Crystal & Space group & Functional & Direct absorption coefficient at 589 nm [per μm] \\
\hline
Al3SCl7 & P3m1 & ML-r2SCAN+rVV10 shifted to the HSE06 gap & 0 \\
Bi$_{3}$GePSr$_{6}$ & #215 & ML-r2SCAN shifted to the HSE06 gap + spin-orbit coupling & 32 \\
BrCr$_{2}$IS$_{2}$ & #25 & ML-r2SCAN+rVV10 shifted to the HSE06 gap & 14 \\
gold chromium fluoride AuCrF$_{5}$ & #12 & ML-r2SCAN+U shifted to the HSE06 gap & 0 \\
HgSe$_{6}$Si$_{2}$Zn & #8 & ML-r2SCAN+rVV10 shifted to the HSE06 gap & 0 \\
olivine-type LiO$_{4}$ScSi & - & ML-r2SCAN shifted to the HSE06 gap & 0 \\
KO$_{2}$PaSe & #99 & ML-r2SCAN shifted to the HSE06 gap + spin-orbit coupling & 0 \\
K$_{2}$TeO$_{3}$ (potassium tellurite) & #14 & ML-r2SCAN+rVV10 shifted to the HSE06 gap & 0 \\
yttrium magnesium vanadium nitride YMg$_{2}$VN$_{4}$ & #31 & ML-r2SCAN shifted to the HSE06 gap & 0 \\
C$_{3}$H$_{3}$NiKO$_{6}$ & #198 & ML-r2SCAN+U+rVV10 shifted to the HSE06 gap & 0 \\
CsGeS$_{4}$Sm & #14 & ML-r2SCAN+rVV10 shifted to the HSE06 gap & 0 \\
As2 Er1 O24 P5 V2 & P2 & ML-r2SCAN shifted to the HSE06 gap & 0 \\
calcium thorium oxide Ca$_{2}$Th$_{7}$O$_{16}$ & #148 & ML-r2SCAN shifted to the HSE06 gap & 0 \\
indium neptunium oxide In$_{2}$NpO$_{4}$ & #139 & ML-r2SCAN shifted to the HSE06 gap & 1 \\
F$_{16}$Mn$_{4}$NbTe$_{3}$ & #1 & ML-r2SCAN shifted to the HSE06 gap + spin-orbit coupling & 0 \\
HfSnSeO6 & P21/c & ML-r2SCAN shifted to the HSE06 gap & 0 \\
Lu2MnGeS6 & C2/m & ML-r2SCAN shifted to the HSE06 gap & 3 \\
CdN2 & P41212 & ML-r2SCAN+rVV10 shifted to the HSE06 gap & 0 \\
Te3H8C16N2F & Cm & ML-r2SCAN shifted to the HSE06 gap & 7 \\
CGeP$_{2}$S$_{8}$Tl & #6 & ML-r2SCAN shifted to the HSE06 gap + spin-orbit coupling & 0 \\
Cs$_{2}$HKO$_{2}$ & #107 & ML-r2SCAN shifted to the HSE06 gap & 0 \\
Cu(CO)(HSO4) & P21/c & ML-r2SCAN+rVV10 shifted to the HSE06 gap & 0 \\
Bi$_{2}$O$_{16}$Te$_{2}$W$_{3}$ & #15 & ML-r2SCAN shifted to the HSE06 gap & 0 \\
F$_{2}$NO$_{4}$RbS$_{2}$ & #14 & ML-r2SCAN shifted to the HSE06 gap & 0 \\
BaCo2(PO4)2 & R-3 & ML-r2SCAN+U shifted to the HSE06 gap & 0 \\
As$_{2}$Cl$_{2}$CuH$_{6}$ & #63 & ML-r2SCAN+rVV10 shifted to the HSE06 gap & 0 \\
CaK4O8 & P-1 & ML-r2SCAN+U shifted to the HSE06 gap & 0 \\
Cl$_{2}$Co$_{2}$H$_{14}$Si$_{20}$ & #2 & ML-r2SCAN+rVV10 shifted to the HSE06 gap & 3 \\
Ca$_{4}$N$_{12}$P$_{6}$S & #217 & ML-r2SCAN shifted to the HSE06 gap & 0 \\
rubidium zinc germanide Rb$_{2}$ZnGe & #63 & ML-r2SCAN shifted to the HSE06 gap & 32 \\
K2MgSnSe4 & I-42m & ML-r2SCAN+rVV10 shifted to the HSE06 gap & 0 \\
cesium yttrium gallium bromide Cs$_{2}$YGaBr$_{6}$ & #146 & ML-r2SCAN+rVV10 shifted to the HSE06 gap & 0 \\